Estimated by a model fitted to DFT

- P6/mmm HfB2(10-11) on P-3m1 Mg3Sb2(0001): ML-r2SCAN+rVV10 (remark: this method failed a lab check: work of separation) ideal work of separation (W_sep) 1.71 J/m²
- ZrS (001)/YCu5 (10-10) interface: ML-r2SCAN+rVV10 ideal work of separation (W_sep) 1.46 J/m²
- CuPd (110) on top of Li2O (110): ML-r2SCAN+rVV10 (remark: this method failed a lab check: a work of adhesion's change between two substrates) separation work 1.37 J/m²
- Cd (10-11)/CdSnAs2 (110) interface: ML-r2SCAN+rVV10 (remark: this method failed a lab check: work of separation) ideal work of separation (W_sep) 1.06 J/m²